Learned estimates of DFT results (not simulated directly):

| formula | space group | case | method | remark | result |
|---|---|---|---|---|---|
| La₃RhGa₃Si₂ (lanthanum rhodium gallium silicide) | P-62m | - | ML-r2SCAN meta-GGA | - | mean sound speed 2.76 km/s |
| ZnCd₃Ga₂Sb₂Se₁₀ | P-1 | at 300 K | ML-r²SCAN+rVV10 | - | median lifetime (heat carriers) 22.6 ps |
| ReB₂–InAlAs₂(001) interface | - | - | ML-r²SCAN with HSE06 band edges | this method failed a lab check | hole barrier 0.90 eV |
| Ra₂CaPuO₆ (radium calcium plutonium oxide) | C2/m | - | ML-HSE06, on the structure from r²SCAN+U, of the electrons alone, at long wavelengths | - | birefringence 0.029 |
| Rb₂Sc₃O₈ (rubidium scandium oxide) | P4bm | (1 0 0) surface plane | ML-r²SCAN+U | - | tensile surface stress averaged over directions 0.49 N/m |
| Ti2Be2FeCoGe2 | Pmma | - | ML-r2SCAN meta-GGA | - | volume 12.2 Å³ per atom |
| Ni₁₁O₁₈ (nickel oxide) | C2/m | - | ML-r²SCAN+U | - | lead of parallel spins over the best other order -37 meV per magnetic atom |
| Cu₂MnSiS₄ | Pmn2₁ | at 300 K | ML-r2SCAN meta-GGA | - | frequency below which heat is carried (90%) 65.0 cm-1 |
| VSnGaC | R-3 | - | ML-r2SCAN meta-GGA | - | density 6.44 g/cm³ |
| MgTi₄C₃ (magnesium titanium carbide) | Aem2 | - | ML-r2SCAN meta-GGA | - | hydrostatic bulk modulus 141 GPa |
| UMn₃Sn₂ intermetallic | P6/mmm | - | ML-r2SCAN meta-GGA | - | Debye temperature 267 K |
| Be₂Ti₃O₈ (beryllium titanium oxide) | R-3m | - | ML-r²SCAN shifted to the HSE06 gap | - | refractive index at 589 nm 2.32 |
| GeS₂ | I-42d | chlorine interstitial | ML-r²SCAN, against HSE06's band edges | - | defect's deepest level, from the nearer band edge 1.48 eV |
| LiSiC₂ | F-43m | - | ML-r2SCAN meta-GGA | - | cohesive energy 5.16 eV/atom |
| Bi₅O₇(AsO₃) | P2₁/c | - | ML-r²SCAN + SOC | - | conduction spin splitting coefficient α 0.0000 eV Å |
| Au2Ge2Bi | I4/mmm | - | ML-r2SCAN meta-GGA | - | interband ε2 (3 eV) 13.5 |